Rough figures, taken from calculations and perturbed at random

| compound | space group | case | functional | remark | result |
|---|---|---|---|---|---|
| wurtzite ZnO | P63mc | Ag on Zn's site next to N on O's site | approximate HSE06 | - | E_bind ((Ag_{Zn}–N_{O}) (q = +2) formed from Ag_{Zn} (q = 0) + N_{O} (q = +2), energy released on pairing) 2.33 eV |
| low quartz (SiO₂) | - | defect pair of fluorine in an interstitial position and tin incorporated on the silicon sublattice | approximate HSE06 | Sn_Si–F_i can rearrange into a lower defect; F_i can rearrange into a lower defect | E_bind ((Sn_{Si}–Fᵢ) (q = 0) formed from Sn_{Si} (q = 0) + Fᵢ (q = 0), energy released on pairing) 0.46 eV |
| beta-Ga2O3 | C2/m | Hf on Ga's site next to Si on Ga's site | approximate HSE06 | - | E_bind (neutral pair from neutral constituents, energy released on pairing) -0.46 eV |
| GaN | - | defect pair of a gallium vacancy and calcium incorporated on the gallium sublattice | approximate HSE06 | the host may rearrange around Ca_Ga–v_Ga(-1); Ca_Ga–v_Ga can rearrange into a lower defect | E_bind ((Ca_{Ga}–V_{Ga}) (q = -1) formed from Ca_{Ga} (q = -1) + V_{Ga} (q = 0), energy released on pairing) 1.03 eV |
| monoclinic HfO2 | P21/c | F on O's site next to a vacancy of Hf | approximate HSE06 | v_Hf(-4) may not be converged | E_bind ((F_{O}–V_{Hf}) (q = -3) formed from F_{O} (q = +1) + V_{Hf} (q = -4), energy released on pairing) 1.84 eV |
| 4H-SiC | - | defect pair of hydrogen in an interstitial position and aluminum incorporated on the silicon sublattice | approximate HSE06 | - | E_bind (Fermi energy at mid-gap, energy released on pairing) 1.13 eV |
| GaAs | - | defect pair of selenium incorporated on the arsenic sublattice and oxygen incorporated on the arsenic sublattice | approximate HSE06 | the host may rearrange around O_As–Se_As(0); the host may rearrange around O_As(-1) | E_bind ((O_{As}–Se_{As}) (q = 0) formed from O_{As} (q = -1) + Se_{As} (q = +1), energy released on pairing) 0.92 eV |
| antiferrodistortive SrTiO₃ | - | defect pair of fluorine incorporated on the oxygen sublattice and aluminum incorporated on the titanium sublattice | approximate HSE06 | sensitive to the host's soft mode; the perfect host can distort, which the reference lacks | E_bind ((Al_{Ti}–F_{O}) (q = 0) formed from Al_{Ti} (q = -1) + F_{O} (q = +1), energy released on pairing) -0.17 eV |
| monoclinic ZrO₂ | - | defect pair of yttrium incorporated on the zirconium sublattice and chlorine incorporated on the oxygen sublattice | approximate HSE06 | the host may rearrange around Cl_O–Y_Zr(+2); the host may rearrange around Cl_O(+3) | E_bind ((Cl_{O}–Y_{Zr}) (q = +2) formed from Cl_{O} (q = +3) + Y_{Zr} (q = -1), energy released on pairing) 0.37 eV |
| Ge | - | defect pair of a single vacancy and a substitutional bismuth atom | approximate HSE06 | - | E_bind ((Bi_{Ge}–V_{Ge}) (q = -3) formed from Bi_{Ge} (q = +1) + V_{Ge} (q = -4), energy released on pairing) 1.85 eV |
| rutile (TiO₂) | - | defect pair of an oxygen vacancy and an oxygen vacancy | approximate HSE06 | sensitive to the host's soft mode | E_bind ((V_{O}–V_{O}) (q = 0) formed from V_{O} (q = 0) + V_{O} (q = 0), energy released on pairing) 0.17 eV |
| sapphire (Al₂O₃) | - | defect pair of copper in an interstitial position and lanthanum incorporated on the aluminum sublattice | approximate HSE06 | - | E_bind ((La_{Al}–Cuᵢ) (q = +1) formed from La_{Al} (q = 0) + Cuᵢ (q = +1), energy released on pairing) 0.09 eV |
| cubic Sc₂O₃ | Ia3̄ | defect pair of an oxygen vacancy and fluorine incorporated on the oxygen sublattice | approximate HSE06 | - | E_bind ((F_{O}–V_{O}) (q = +1) formed from F_{O} (q = +1) + V_{O} (q = 0), energy released on pairing) 0.27 eV |
| AlN | - | defect pair of hafnium incorporated on the aluminum sublattice and germanium incorporated on the aluminum sublattice | approximate HSE06 | - | E_bind (Fermi energy at the valence band edge, energy released on pairing) -0.61 eV |
| zinc-blende SiGe | F-43m | B on Si's site next to B on Si's site, an ordered alloy | approximate HSE06 | B_Si–B_Si(-2) can rearrange into a lower defect; B_Si(-1) can rearrange into a lower defect | E_bind (Fermi energy at the conduction band edge, energy released on pairing) -0.83 eV |
| c-BN | - | defect pair of a boron vacancy and carbon incorporated on the boron sublattice | approximate HSE06 | - | E_bind ((C_{B}–V_{B}) (q = +1) formed from C_{B} (q = +1) + V_{B} (q = 0), energy released on pairing) -0.03 eV |